Rough figures, taken from calculations and perturbed at random.

When a Si₁₋ₓSnₓ (x = 0.03125)/Si₁₋ₓGeₓ (x = 0.5) heterostructure, pseudomorphic on Si(001) is treated with approximate HSE06 with spin–orbit coupling, the CBO (Si₀.₅Ge₀.₅ relative to Si₀.₉₆₈₇₅Sn₀.₀₃₁₂₅) is 0.1 eV.
Approximate DFT-r2SCAN predicts the activation energy for diffusion for Ti migration by the vacancy mechanism in Ir (Fm-3m, fcc, on Ir's site, paired with a vacancy of Ir) to be 4.52 eV.
The Schottky barrier to the valence band that approximate r2SCAN with HSE06 band edges assigns to ZnSe(001) contacted by C₄₉-TiSi₂ (remark: this method failed a lab check: a barrier's change between two contacts on one III–V crystal; this method failed a lab check: a barrier's change between two nitrides or other such compounds on Si or Ge) is about 1.08 eV.
Evaluating the VBO (Mo₀.₂₅W₀.₇₅Se₂ relative to ZrSSe) for a bilayer with ZrSSe on top of MoₓW₁₋ₓSe₂ (x = 0.25) (remark: this method failed a lab check: barrier for holes) with approximate r2SCAN+rVV10 with HSE06 band edges gives 0.9 eV.
For the Schottky barrier to the valence band of monolayer GeS on TaS2 (remark: this method failed a lab check: a barrier's change between two contacts, against spectra), approximate r2SCAN+rVV10 with HSE06 band edges yields about 0.2 eV.
[approximate r2SCAN+rVV10] The work of separation W_sep for the Fm3̄m MgS(100)/Fd3̄m Ge(100) interface is 0.66 J m-2.
According to approximate DFT-HSE06, the solute segregation energy ΔE_seg referenced to a bulk-like site in Si for substitutional In on Ge or Si sites at the Ge/Si(111) interface (1.95 x 10^14 cm^-2) equals -0.49 eV.
Here the binding energy (energy cost of separating the pair) for Hᵢ⁺ + Hᵢ⁺ -> (Hᵢ-Hᵢ)²⁺ for interstitial H next to interstitial H in θ-Al2O3 (C2/m) is given by approximate DFT-HSE06 as about -0.69 eV.
The approximate DFT-r2SCAN solute-vacancy binding energy (positive = attractive) for diffusion of ruthenium-site gallium via ruthenium vacancies in hexagonal Ru (P6₃/mmc, hcp) is about 0.40 eV.
With the approximate DFT-r2SCAN functional, the interfacial segregation energy relative to bulk In₀.₅Ga₀.₅As for Sn in place of Ga or In at the interface of In0.5Ga0.5As on InP(001) (0.72×10¹⁴ per cm²) works out to about 0.0 eV.
The approximate DFT-HSE06 binding energy (energy cost of separating the pair) for neutral defects for a nearest-neighbor Sn(Hf)–V(Hf) pair in monoclinic HfO₂ (P2₁/c) (remark: the host may rearrange around Sn_Hf–v_Hf(0); Sn_Hf–v_Hf can rearrange into a lower defect; the host may rearrange around v_Hf(0)) is about -0.89 eV.
The partition energy in Al₀.₂₅Ga₀.₇₅As relative to GaAs obtained with approximate DFT-HSE06 for Al₀.₂₅Ga₀.₇₅As on GaAs(001) with F incorporated interstitially at the interface (1.56 x 10^14 cm^-2) is about -0.5 eV.
The approximate DFT-r2SCAN number for the upper bound on the 3D migration barrier of diffusion of gallium-site yttrium via gallium vacancies in hexagonal GaN (P6₃mc, wurtzite, triply negative) is about 2.77 eV.
The approximate HSE06 with spin–orbit coupling number for the change in electron Schottky barrier height of a-Ti₀.₅₀Si₀.₅₀/Si (contact sample 14, dopant: Sn_Si, plane 3, site 4, NN: 4 Si) is 0.03 eV.
The predicted CBO (In₀.₂₅Al₀.₆₂₅Ga₀.₁₂₅N relative to AlN) for an AlN/In₀.₂₅Al₀.₆₂₅Ga₀.₁₂₅N heterostructure, pseudomorphic on GaN(0001), using approximate HSE06 with spin–orbit coupling, is about -1.5 eV.
Property: metastable charge-state transition level (2−/3−) under the CBM; system: Ge on Al's site next to Zn on Al's site in α-Al2O3 (R-3c); approximate DFT-HSE06 value: 0.41 eV.
